Estimates, from a fitted model

ML-estimated volume per atom [Å³]:
Cu2GeB2H6N4Cl6 = 14.98
KBe4As3 = 17.40
CsH6CrC3OF5 = 12.30
PrCoB2 = 13.04
Y5In2BrO10 = 14.84
Ce2SeO2 = 19.85
Fe2Bi4O9 = 14.84
CeMn4Ga8 (I4/mmm) = 16.09
Rb3Sm2ErSi2S10 = 26.2
AsK11Pd3NClO = 30.2
Cs2VSe5O = 31.3
Ba1.8Mg0.2Nb5O9 (P4/mmm) = 13.21
MgCs2H12Se2S14 = 19.93
Sr3Ti3Y2O12 (P-62m) = 12.74
Yb3Ga4Ni4 = 16.69
Ba2V2NiH2O9 = 12.73